Estimates for ideal, clean interfaces

When R-3m B13C2(0001) on Fm-3m CoSi2(111) is calculated with estimated r²SCAN+rVV10, the work of separation is 3.28 J/m².

When a cubic ScAl3(100)/hexagonal NdGa2(10-12) junction is calculated with estimated r²SCAN+rVV10, the work of separation is 2.35 J/m².